Estimates for ideal, clean interfaces

Pm-3n V3Sn (111)/P2_1/m TaSe3 (10-1) interface
functional: ML-predicted r2SCAN+rVV10
work of separation (WoS): 2.3 J/m²

P63/mmc Mg(10-10) on Pm-3m Fe4N(100)
functional: ML-predicted r2SCAN+rVV10
work of separation (WoS): 2.3 J/m²

Pmmn Cu3Sn(100) on Pm-3m ErMg(111)
functional: ML-predicted r2SCAN+rVV10
work of separation (WoS): 2.6 J/m²

Pm-3n Mo3Si (100)/P6/mmm ScB2 (10-11) interface
functional: ML-predicted r2SCAN+rVV10
work of separation (WoS): 3.4 J/m²

P4/mmm FePt (100)/I4/mcm CuAl2 (101) interface
functional: ML-predicted r2SCAN+rVV10
work of separation (WoS): 3.8 J/m²

Fm-3m LaS (100)/P4/nmm NdOCl (001) interface
functional: ML-predicted r2SCAN+rVV10
remark: this method failed a lab check: work of separation
work of separation (WoS): 0.9 J/m²

P6/mmm LaGa2 (10-11)/Fm-3m Li2O (111) interface
functional: ML-predicted r2SCAN+rVV10
remark: this method failed a lab check: work of separation
work of separation (WoS): 0.6 J/m²

I4/mmm BaO2 (110)/R-3m Sr3P2O8 (01-15) interface
functional: ML-predicted r2SCAN+rVV10
work of separation (WoS): 0.8 J/m²

YF3 (001) with a CoAl (110) overlayer
functional: ML-predicted r2SCAN+rVV10
remark: this method failed a lab check: a work of adhesion's change between two substrates
interfacial cleavage energy: 0.7 J/m²

Pm-3m SmRh (111)/R-3m Y2C (0001) interface
functional: ML-predicted r2SCAN+rVV10
work of separation (WoS): 2.7 J/m²

Pmmn Cu3Sn (021)/Fm-3m TaN (100) interface
functional: ML-predicted r2SCAN+rVV10
work of separation (WoS): 1.7 J/m²

P4_132 Ta3Al2C (100)/Im-3m Li (110) interface
functional: ML-predicted r2SCAN+rVV10
work of separation (WoS): 2.3 J/m²

LaOCl (001) with a Cu3Au (111) overlayer
functional: ML-predicted r2SCAN+rVV10
remark: this method failed a lab check: a work of adhesion's change between two substrates
interfacial cleavage energy: 0.5 J/m²

Pmmn Cu3Ge (100)/P-1 Ca2V2O7 (001) interface
functional: ML-predicted r2SCAN+rVV10
remark: this method failed a lab check: work of separation
work of separation (WoS): 0.6 J/m²

P2_13 RuSi (110)/C2/c SrGa4O7 (001) interface
functional: ML-predicted r2SCAN+rVV10
work of separation (WoS): 2 J/m²

R-3c CaCO3 (10-11)/Pnna SnWO4 (010) interface
functional: ML-predicted r2SCAN+rVV10
work of separation (WoS): 0.6 J/m²

P6/mmm LaGa2 (10-11)/P6_3/mmc La (0001) interface
functional: ML-predicted r2SCAN+rVV10
work of separation (WoS): 1.9 J/m²

P6_3/mmc Er (10-10)/Fm-3m BaO (100) interface
functional: ML-predicted r2SCAN+rVV10
remark: this method failed a lab check: work of separation
work of separation (WoS): 1.2 J/m²

I4/m Nb4N5 (001)/I4/mcm Zr2Si (001) interface
functional: ML-predicted r2SCAN+rVV10
work of separation (WoS): 3.9 J/m²

rutile-type GeO2 (100) with a NiAl (110) overlayer
functional: ML-predicted r2SCAN+rVV10
remark: this method failed a lab check: a work of adhesion's change between two substrates
interfacial cleavage energy: 1 J/m²

I4_1/amd YSi2 (001)/R-3c LaCuO3 (11-20) interface
functional: ML-predicted r2SCAN+rVV10
work of separation (WoS): 3.7 J/m²

Fm-3m YSb(100) on P63/mmc K3Bi(0001)
functional: ML-predicted r2SCAN+rVV10
remark: this method failed a lab check: work of separation
work of separation (WoS): 0.3 J/m²

P6/mmm ZrB2 (11-20)/Pm-3m HoMg (100) interface
functional: ML-predicted r2SCAN+rVV10
work of separation (WoS): 3.4 J/m²

Fm-3m ZrN (100)/F-43m SiC (100) interface
functional: ML-predicted r2SCAN+rVV10
remark: this method failed a lab check: work of separation
work of separation (WoS): 3.6 J/m²

Pa-3 SrN2O6 (111)/Fm-3m SrF2 (111) interface
functional: ML-predicted r2SCAN+rVV10
work of separation (WoS): 0.3 J/m²

I-42d ZnSiAs2 (100)/R-3c LaAlO3 (01-12) interface
functional: ML-predicted r2SCAN+rVV10
work of separation (WoS): 1.2 J/m²

Fm-3m Cu (100)/P6_3mc MgTe (10-10) interface
functional: ML-predicted r2SCAN+rVV10
remark: this method failed a lab check: work of separation
work of separation (WoS): 1.1 J/m²

Fm-3m Rh (100)/I4/mcm CuAl2 (211) interface
functional: ML-predicted r2SCAN+rVV10
work of separation (WoS): 5.3 J/m²

Im-3m Cs (110)/Pm-3m CoGa (110) interface
functional: ML-predicted r2SCAN+rVV10
work of separation (WoS): 1 J/m²

P63/mmc LiO(10-10) on P4/nmm LaCuOSe(100)
functional: ML-predicted r2SCAN+rVV10
work of separation (WoS): 0.6 J/m²

Fm-3m Pt (100)/Pm-3m VRh3 (110) interface
functional: ML-predicted r2SCAN+rVV10
work of separation (WoS): 5.6 J/m²

Pm-3m ThRh3(100) on Fm-3m NbN(100)
functional: ML-predicted r2SCAN+rVV10
work of separation (WoS): 3.6 J/m²